Task: estimate the ML-r²SCAN result for the crystalline TiWC$_2$/a-ZrO$_2$ interface (remark: a learned potential made the glass; this method failed a lab check).
Answer: gate electrode EWF 4.11 eV

Q: What does ML-r²SCAN with HSE06's shift give for a-Si$_{0.51}$Zn$_{0.25}$K$_{0.24}$O$_{1.39}$ (remark: a learned potential made the glass; this method failed a lab check)?
A: The predicted Tauc gap energy E$_T$ is 4.47 eV.